However they are worded, all statements below give machine-learned estimates of the named method's results, not calculations or measurements. Some random noise has been added.

For hafnium at an interstitial site at the interface of amorphous Sc₀.₉Hf₀.₁O₁.₅₅ on silicon (001) (remark: an idealized interface; a learned potential made the glass), ML-predicted r²SCAN gives the segregation energy (final minus initial energy as the dopant leaves the semiconductor interior for the best interface site) as -1.4 eV.
For the Al_Si substitutional defect placed at the cadmium-on-silicon (111) interface (remark: an idealized interface), ML-predicted r²SCAN gives the interfacial dopant segregation energy as about -1.1 eV.
Density functional theory with ML-predicted HSE puts the binding energy (positive if they attract) (between neutral defects) for the Br<sub>O</sub>-Se<sub>O</sub> complex in rock-salt MgO at 0.3 eV.
Checked the ML-predicted HSE binding energy (positive if they attract) (between neutral defects) for the molybdenum–zinc complex (Mo_i–Zn_i) in beta-gallia (C2/m) and got -0.1 eV.
Using ML-predicted r²SCAN, we find that the best-site segregation energy for a single arsenic atom replacing Ge at the junction of tantalum (bcc) and germanium (001) (remark: an idealized interface) is about -1.2 eV.
Going by ML-predicted r²SCAN, the interface segregation energy (lowest-energy interface site minus semiconductor bulk site) for Pt₂Sn₃ on silicon (001) with antimony substituting for Si at the interface (remark: an idealized interface) should be -1.39 eV.
The separation energy per unit area (after relaxation, impurity kept on the side that minimizes the energy) that ML-predicted r²SCAN assigns to Ti-terminated 211 MAX-structured Ti₂AlN (0001) coated with iridium (111), with 0.56 ML of nitrogen at the boundary (remark: not checked against measurements) is about 1.4 J m-2.
The interface segregation energy (lowest-energy interface site minus semiconductor bulk site) that ML-predicted r²SCAN assigns to nitrogen on a host lattice site placed at the Nb₃Pt-on-silicon (001) interface (remark: an idealized interface) is -1.80 eV.
